Estimated by a model fitted to DFT

According to ML-estimated HSE, $\mathrm{Sc_{Si}}$–$\mathrm{Ni_{i}}$ in c-elemental silicon has a binding energy (energy cost of separating the pair) for neutral pair from neutral constituents of 0.72 eV. According to ML-predicted HSE, $\mathrm{Na_{Si}}$–$\mathrm{Y_{Si}}$ in α-quartz silicon(IV) oxide in P3$_2$21, trigonal (remark: shallow levels aren't counted) has a (-2/-3) triple acceptor level above the valence band of 4.74 eV. According to surrogate HSE, $\mathrm{Sc_{Hf}}$–$\mathrm{Cu_{i}}$ in polar orthorhombic hafnium dioxide in Pca2$_1$, orthorhombic has a binding energy (energy cost of separating the pair) for Fermi energy at mid-gap of 0.46 eV. At the estimated HSE level, $\mathrm{Cl_{O}}$–$\mathrm{N_{O}}$ in cubic dicopper oxide in Pn$\bar{3}$m, cubic (remark: shallow levels aren't counted) shows a (+1/0) donor level above the valence band of 0.26 eV. According to ML-predicted r²SCAN, interstitial tungsten diffusion in cubic zinc(II) sulfide in F$\bar{4}$3m, cubic (zinc-blende, q = 0) has a migration barrier of 1.18 eV. At the ML-HSE level, $\mathrm{V_{O}}$–$\mathrm{Ni_{i}}$ in bixbyite indium sesquioxide shows a binding energy (energy cost of separating the pair) for ($\mathrm{V_{O}}$–$\mathrm{Ni_{i}}$)$^{0}$ from $\mathrm{V_{O}}^{+1}$ + $\mathrm{Ni_{i}}^{0}$ + e⁻ of 0.74 eV. According to ML-HSE, a substitutional arsenic dopant paired with interstitial vanadium in cubic carbon in Fd$\bar{3}$m, cubic (remark: shallow levels aren't counted) has a (+2/+1) double donor level above the valence band of 2.02 eV. At the ML-HSE level, Ge on B's site next to interstitial B in h-BN in P63/mmc shows a binding energy (energy cost of separating the pair) for ($\mathrm{Ge_{B}}$–$\mathrm{B_{i}}$)$^{-2}$ from $\mathrm{Ge_{B}}^{-1}$ + $\mathrm{B_{i}}^{-1}$ of 1.54 eV. According to surrogate HSE, $\mathrm{Cl_{O}}$–$\mathrm{W_{Zr}}$ in monoclinic zirconium oxide has a binding energy (energy cost of separating the pair) for ($\mathrm{Cl_{O}}$–$\mathrm{W_{Zr}}$)$^{+3}$ from $\mathrm{Cl_{O}}^{+1}$ + $\mathrm{W_{Zr}}^{+2}$ of -0.18 eV. According to ML-predicted HSE, molybdenum replacing gallium paired with interstitial vanadium in wurtzite gallium mononitride in P6$_3$mc, hexagonal has a binding energy (energy cost of separating the pair) for ($\mathrm{Mo_{Ga}}$–$\mathrm{vanadium_{i}}$)$^{+3}$ from $\mathrm{Mo_{Ga}}^{+1}$ + $\mathrm{vanadium_{i}}^{+2}$ of -0.4 eV. At the ML-HSE level, $\mathrm{Sb_{Al}}$–$\mathrm{H_{i}}$ in wurtzite aluminium nitride shows a binding energy (energy cost of separating the pair) for ($\mathrm{Sb_{Al}}$–$\mathrm{H_{i}}$)$^{-1}$ from $\mathrm{Sb_{Al}}^{0}$ + $\mathrm{H_{i}}^{-1}$ of 0.63 eV. According to estimated HSE, $\mathrm{N_{O}}$–$\mathrm{W_{Al}}$ in alpha-aluminium oxide (remark: shallow levels aren't counted) has a (-1/-2) double acceptor level above the valence band of 7.2 eV.